# A fitted model's guesses for known or invented materials (not calculations)

Formula & Theory & Remark & Threshold voltage shift [V] \\
\hline
SiO$_2$/HfO$_2$ (amorphous, oxide dipole layer with Tl/Mg = 75/25) & ML-r2SCAN & a learned potential made the glass; this method failed a lab check; the HfO2 is largely crystalline & -1.05 \\
amorphous SiO2/HfO2 with an oxide layer of 50% Po and 50% Lu, at 10.9×10¹⁴ cations/cm² & ML-r2SCAN & a learned potential made the glass; this method failed a lab check; the HfO2 is largely crystalline & -0.71 \\